These calculated values have been blurred a little, so none is exact.

[approximate r2SCAN meta-GGA] The segregation energy (from the interior of Ge) for interstitial bromine at the interface of germanium grown on (001)-oriented silicon (0.84×10¹⁴ per cm²) is 0.0 eV.
With exchange and correlation described by approximate r2SCAN meta-GGA, the segregation energy (from the interior of Si0.25Ge0.75) for indium replacing germanium or silicon at the interface between the Ge layer and the Si0.25Ge0.75(001) substrate (0.79×10¹⁴ per cm²) (remark: the alloy is an ordered stand-in) is -0.12 eV.
Applied to interstitial copper at the interface of germanium grown on (110)-oriented silicon (0.8×10¹⁴ per cm²) (remark: another sort of site lies lower), approximate r2SCAN meta-GGA gives the segregation energy (from the interior of Si) as about 0.0 eV.
What does approximate r2SCAN meta-GGA give for the segregation energy (from the interior of Si0.75Ge0.25) of the Si0.75Ge0.25/Si(110) heterojunction with Li incorporated interstitially at the interface (0.6×10¹⁴ per cm²) (remark: the alloy is an ordered stand-in)? about 0.0 eV.
Estimated segregation energy (from the interior of Si) for an interfacial Se_Ge or Se_Si defect in the Si0.75Ge0.25/Si(001) heterostructure (1.69×10¹⁴ per cm²) (remark: the alloy is an ordered stand-in) (approximate r2SCAN meta-GGA): about -0.1 eV.
In the case of the Si0.5Ge0.5/Ge(001) heterojunction with Li incorporated interstitially at the interface (1.55×10¹⁴ per cm²) (remark: the alloy is an ordered stand-in), the segregation energy (from the interior of Ge) from approximate r2SCAN meta-GGA is about -0.04 eV.
For a system consisting of Zn in place of Ge or Si at the interface of Si0.5Ge0.5 on Si(110) (0.6×10¹⁴ per cm²) (remark: the alloy is an ordered stand-in), the approximate r2SCAN meta-GGA segregation energy (from the interior of Si) is -0.4 eV.
The approximate r2SCAN meta-GGA result for the segregation energy (from the interior of In0.5Al0.5As) of Zn replacing Al, Ga or In at the interface of In0.5Al0.5As grown on (001) In0.5Ga0.5As (1.44×10¹⁴ per cm²) is about -0.17 eV.
Density functional theory with approximate HSE06 hybrid DFT puts the segregation energy (from the interior of Ge) for In in place of Ge or Si at the interface of Si0.5Ge0.5 on Ge(001) (1.55×10¹⁴ per cm²) (remark: the alloy is an ordered stand-in) at about 0.0 eV.
Approximate r2SCAN meta-GGA | Sc in place of Al or Ga at the interface of Al0.5Ga0.5As on GaAs(001) (0.78×10¹⁴ per cm²) | segregation energy (from the interior of Al0.5Ga0.5As) | 0.0 eV
[approximate HSE06 hybrid DFT] The segregation energy (from the interior of Al0.25Ga0.75N) for F_i at the Al0.25Ga0.75N/GaN(0001) heterointerface (2.85×10¹⁴ per cm²) is -0.1 eV.
Next is Ge in place of Al or Ga at the interface of Al0.5Ga0.5As on GaAs(001) (1.56×10¹⁴ per cm²), where approximate HSE06 hybrid DFT puts the segregation energy (from the interior of Al0.5Ga0.5As) at about 0.03 eV.
Here the segregation energy (from the interior of Si0.25Ge0.75) for tellurium replacing germanium or silicon at the interface between the Ge layer and the Si0.25Ge0.75(001) substrate (0.79×10¹⁴ per cm²) (remark: the alloy is an ordered stand-in) is given by approximate r2SCAN meta-GGA as about 0.07 eV.
Approximate r2SCAN meta-GGA | Ga- or In-site Sc at the In0.5Ga0.5P-on-GaAs(001) interface (1.56×10¹⁴ per cm²) | segregation energy (from the interior of In0.5Ga0.5P) | about 0.11 eV
Using approximate r2SCAN meta-GGA, we find that the segregation energy (from the interior of Ge) for Zn_Ge or Zn_Si at the Si0.5Ge0.5/Ge(001) heterointerface (0.78×10¹⁴ per cm²) (remark: the alloy is an ordered stand-in) is about 0.1 eV.
Evaluating the segregation energy (from the interior of Si) for an interfacial Te_Ge or Te_Si defect in the Si0.5Ge0.5/Si(110) heterostructure (1.19×10¹⁴ per cm²) (remark: the alloy is an ordered stand-in) with approximate HSE06 hybrid DFT gives about -0.1 eV.
